Estimates from a network trained on simulations (not first-principles results).

| crystal | space group | system | method | remark | result |
|---|---|---|---|---|---|
| KBa2Cd10Ge2Au7 | Cmm2, no. 35 | - | ML-r2SCAN meta-GGA | - | mean interband ε2 from 800 to 2500 nm 44 |
| AgCd2AlTe4 | I-42m, no. 121 | nickel incorporated on the cadmium sublattice, in the growth that favours it most | ML-r²SCAN+rVV10 with HSE06 band edges | further charges may be stable | formation energy with Fermi level at valence band top (charge +2) 1.6 eV |
| P10H4Br2N4In4 | P21/c, no. 14 | - | ML-r²SCAN+rVV10 | - | electron density of states mass 2.0 m_e |
| ordered Mg0.5Zn0.5F2 | I41/a, no. 88 | - | ML-r²SCAN shifted to the HSE06 gap | - | direct absorption at 589 nm 0 per μm |
| V2Cu3Ta4 | P63/mmc, no. 194 | - | ML-r2SCAN meta-GGA | - | vibrational free energy (600 K) -153 meV/atom |
| Cs3BeF5 | I4/mcm | - | ML-HSE06 hybrid DFT | - | predicted band gap with spin-orbit coupling 8.0 eV |
| Ti8Pt3Zn | P4/mmm, no. 123 | - | ML-r2SCAN meta-GGA | - | permittivity at 633 nm (ε1) -3 |
| MgZn2Cu | P63/mmc, no. 194 | - | ML-r2SCAN meta-GGA | - | reflectance (650 nm) 65 % |